Surrogate-model predictions

Crystal & Method & Remark & Work of separation [J/m²] \\
\hline
Pd4Se(100)/BaAg5(11-21) & surrogate r2SCAN+rVV10 & - & 2.92 \\
Pd5B2(100)/ZnO(11-20) & surrogate r2SCAN+rVV10 & this method failed a lab check: work of separation & 1.65 \\
TiRu(100)/InGaO3(0001) & surrogate r2SCAN+rVV10 & this method failed a lab check: work of separation & 3.22 \\
CaBr2(010)/AlSb(100) & surrogate r2SCAN+rVV10 & - & 0.49 \\
CuAu3(110)/GeS(100) & surrogate r2SCAN+rVV10 & this method failed a lab check: work of separation & 1.11 \\
P63/mmc NiSb(10-10) on Pm-3m CoGa(111) & surrogate r2SCAN+rVV10 & - & 2.26 \\
Pm-3m Pd3Sn(100) on Pm-3m YPd3(100) & surrogate r2SCAN+rVV10 & - & 4.15 \\
KBr(100)/Sc2Si2O7(010) & surrogate r2SCAN+rVV10 & - & 0.7 \\
Pm-3m TiRe(110) on I4/mmm In(101) & surrogate r2SCAN+rVV10 & - & 3.05 \\
Ho(0001)/BaSiN2(010) & surrogate r2SCAN+rVV10 & this method failed a lab check: work of separation & 1.02 \\
Ag(111) on WB(110) (α-MoB structure) & surrogate r2SCAN+rVV10 & this method has passed no lab check, and failed one on pairs that react & 2.2 \\
Pa(110)/Rh2P(110) & surrogate r2SCAN+rVV10 & - & 4.42 \\